Surrogate-model predictions for known or invented materials (not first-principles results):

- InAs<sub>1−x</sub>Sb<sub>x</sub> (x = 0.125)/GaP<sub>1−x</sub>Sb<sub>x</sub> (x = 0.375) heterostructure on a (001) InAs substrate: ML-HSE06 + SOC (remark: this method failed a lab check) hole barrier from the first layer into the second -0.26 eV
- GaAs<sub>1−x</sub>P<sub>x</sub> (x = 0.0625)/GaAs<sub>1−x</sub>Sb<sub>x</sub> (x = 0.375) heterostructure on a (110) GaAs substrate: ML-HSE06 + SOC (remark: this method failed a lab check) hole barrier from the first layer into the second -0.60 eV
- In<sub>x</sub>Al<sub>1−x</sub>P (x = 0.8125)/Zn<sub>0.1875</sub>Cd<sub>0.8125</sub>S<sub>0.9375</sub>Se<sub>0.0625</sub> heterostructure on a (001) InP substrate: ML-HSE06 + SOC (remark: this method failed a lab check) hole barrier from the first layer into the second 0.75 eV
- GaN/Cd<sub>x</sub>Zn<sub>1−x</sub>O (x = 0.0625) heterostructure on a (10−10) ZnO substrate: ML-HSE06 + SOC (remark: this method failed a lab check) hole barrier from the first layer into the second -0.04 eV
- AlN/In0.375Al0.625N on Al0.625Ga0.375N(0001): ML-HSE06 + SOC (remark: this method failed a lab check) hole barrier from the first layer into the second -0.78 eV
- ZnS<sub>1−x</sub>Se<sub>x</sub> (x = 0.8125)/Hg<sub>0.1875</sub>Cd<sub>0.8125</sub>S<sub>0.375</sub>Se<sub>0.625</sub> heterostructure on a (001) ZnTe substrate: ML-HSE06 + SOC (remark: this method failed a lab check) hole barrier from the first layer into the second 0.25 eV
- AlAs0.75Sb0.25/GaAs on InP(001): ML-HSE06 + SOC (remark: this method failed a lab check) hole barrier from the first layer into the second -0.35 eV
- In<sub>x</sub>Ga<sub>1−x</sub>As (x = 0.9375)/In<sub>0.4375</sub>Ga<sub>0.5625</sub>As<sub>0.125</sub>Sb<sub>0.875</sub> heterostructure on a (001) Zn<sub>0.5</sub>Cd<sub>0.5</sub>Te substrate: ML-HSE06 + SOC (remark: this method failed a lab check) hole barrier from the first layer into the second -0.41 eV
- AlP0.75Sb0.25/Al0.3125Ga0.6875As0.8125P0.1875 on In0.3125Ga0.6875P(001): ML-HSE06 + SOC (remark: this method failed a lab check) hole barrier from the first layer into the second -0.04 eV
- Al0.5Ga0.5As0.625P0.375/In0.6875Al0.3125P on GaSb(001): ML-HSE06 + SOC (remark: this method failed a lab check) hole barrier from the first layer into the second 0.32 eV
- InAs0.0625P0.9375/Al0.3125Ga0.6875As0.75Sb0.25 on InP(001): ML-HSE06 + SOC (remark: this method failed a lab check) hole barrier from the first layer into the second -0.56 eV
- Ge/Al<sub>x</sub>Ga<sub>1−x</sub>As (x = 0.1875) heterostructure on a (001) Al<sub>0.625</sub>Ga<sub>0.375</sub>P substrate: ML-HSE06 + SOC (remark: this method failed a lab check) hole barrier from the first layer into the second 0.77 eV
- GaAs<sub>1−x</sub>P<sub>x</sub> (x = 0.0625)/In<sub>x</sub>Al<sub>1−x</sub>As (x = 0.125) heterostructure on a (110) AlAs substrate: ML-HSE06 + SOC (remark: this method failed a lab check) hole barrier from the first layer into the second 0.42 eV
- Hg<sub>0.5625</sub>Zn<sub>0.1875</sub>Cd<sub>0.25</sub>S<sub>0.75</sub>Se<sub>0.25</sub>/Al<sub>x</sub>Ga<sub>1−x</sub>Sb (x = 0.5625) heterostructure on a (001) InP substrate: ML-HSE06 + SOC (remark: this method failed a lab check) hole barrier from the first layer into the second -1.33 eV
- In<sub>x</sub>Ga<sub>1−x</sub>As (x = 0.5)/In<sub>0.25</sub>Al<sub>0.75</sub>As<sub>0.5625</sub>Sb<sub>0.4375</sub> heterostructure on a (001) InP substrate: ML-HSE06 + SOC (remark: this method failed a lab check) hole barrier from the first layer into the second -0.11 eV
- In<sub>0.375</sub>Ga<sub>0.625</sub>As<sub>0.5</sub>P<sub>0.5</sub>/InP heterostructure on a (001) InP substrate: ML-HSE06 + SOC (remark: this method failed a lab check) hole barrier from the first layer into the second 0.38 eV
- In0.875Ga0.125P/In0.1875Al0.4375Ga0.375Sb on AlSb(001): ML-HSE06 + SOC (remark: this method failed a lab check) hole barrier from the first layer into the second -0.56 eV
- In0.25Al0.75As/InP on InAs(001): ML-HSE06 + SOC (remark: this method failed a lab check) hole barrier from the first layer into the second 0.13 eV
- Ge<sub>1−x</sub>Sn<sub>x</sub> (x = 0.09375)/Si heterostructure on a (001) Si<sub>0.5</sub>Ge<sub>0.5</sub> substrate: ML-HSE06 + SOC (remark: this method failed a lab check) hole barrier from the first layer into the second 1.00 eV
- AlAs/Hg<sub>x</sub>Zn<sub>1−x</sub>S (x = 0.625) heterostructure on a (110) In<sub>0.25</sub>Ga<sub>0.75</sub>P substrate: ML-HSE06 + SOC (remark: this method failed a lab check) hole barrier from the first layer into the second 0.46 eV
- Al0.8125Ga0.1875As0.25Sb0.75/In0.8125Al0.1875As0.0625P0.9375 on InP(001): ML-HSE06 + SOC (remark: this method failed a lab check) hole barrier from the first layer into the second 0.81 eV
- InAs/Al<sub>0.625</sub>Ga<sub>0.375</sub>As<sub>0.625</sub>P<sub>0.375</sub> heterostructure on a (001) InP substrate: ML-HSE06 + SOC (remark: this method failed a lab check) hole barrier from the first layer into the second 0.38 eV
- In<sub>0.3125</sub>Al<sub>0.6875</sub>As<sub>0.6875</sub>P<sub>0.1875</sub>Sb<sub>0.125</sub>/In<sub>0.875</sub>Al<sub>0.125</sub>As<sub>0.8125</sub>P<sub>0.1875</sub> heterostructure on a (001) InP substrate: ML-HSE06 + SOC (remark: this method failed a lab check) hole barrier from the first layer into the second -0.12 eV
- In<sub>x</sub>Al<sub>1−x</sub>As (x = 0.8125)/InAs<sub>1−x</sub>Sb<sub>x</sub> (x = 0.0625) heterostructure on a (110) GaAs<sub>0.1</sub>Sb<sub>0.9</sub> substrate: ML-HSE06 + SOC (remark: this method failed a lab check) hole barrier from the first layer into the second -0.19 eV